# Properties predicted by machine learning (not first-principles results)

compound & space group & method & result \\
\hline
monoclinic BaSrZnWO$_{6}$ & C2/m & ML-r2SCAN & volumetric mass density 7.3 g/cc \\
SrLaAgO3 & Cmcm & ML-r2SCAN + spin-orbit coupling & SOC-induced spin-splitting parameter α (conduction band) 0.000 eV Å \\
tetragonal BaCdCl$_{4}$ & I4$_{1}$/a & ML-r2SCAN+rVV10 & energy offset of the second conduction band from the first 0.9 eV \\
tetragonal K$_{2}$Rb$_{7}$FeNi$_{2}$F$_{18}$ & I4/mmm & ML-r2SCAN+U shifted to the HSE06 gap & Δn at 589 nm 0.03 \\